Machine-learning estimates (not first-principles results):

Fe(110)/Zr-terminated SrZrO3(010) interface
functional: ML-r²SCAN+rVV10 with HSE06 band edges
electron barrier: 1.78 eV

ZnIn2Se2S2 in P1, Ag substitutional on In (Ag_In), at the chemical potential limit most favorable to the defect
functional: ML-r²SCAN+rVV10 with HSE06 band edges
remark: further charges may be stable
formation energy with Fermi level in mid gap: 1.56 eV

Nb5Si3B in P63/mcm
functional: ML-DFT (r2SCAN)
plasma energy in r2SCAN: 3.54 eV

Fm-3m Au(100) contact to P-3m1 Li2CeP2(0001)
functional: ML-r²SCAN+rVV10 with HSE06 band edges
remark: this method failed a lab check
electron barrier: 0.49 eV

crystalline WAlC2 deposited on Al2O3, interfacial oxygen 2 nm⁻²
functional: ML-DFT (r2SCAN)
remark: a learned potential made the glass
unrelaxed work of separation: 2.51 J/m²

ordered RhIn0.5Al0.5(100) in Fm-3m
functional: ML-r²SCAN+rVV10
surface energy: 2.13 J/m²

4H-SiC channel with a Hf0.8Si0.2O1.71N0.19 dielectric
functional: ML-r²SCAN with hybrid band edges
remark: a learned potential made the glass; this method failed a lab check
electron barrier: 1.00 eV

TaHTeSe in R3m
functional: ML-r²SCAN+rVV10
formation energy: -0.63 eV per atom

Ca2Ir3InAl4 in P-4m2
functional: ML-DFT (r2SCAN)
bulk modulus: 111 GPa

W3ReSi8 in I422
functional: ML-DFT (r2SCAN)
remark: without LO-TO splitting
highest zone-center phonon: 457 cm⁻¹

SrVBO6 in Pm
functional: ML-DFT (r2SCAN)
hole mass: 5.5 m_e

Hf3Ta3IrSb2 in P-62m
functional: ML-DFT (r2SCAN)
formation energy: -0.50 eV per atom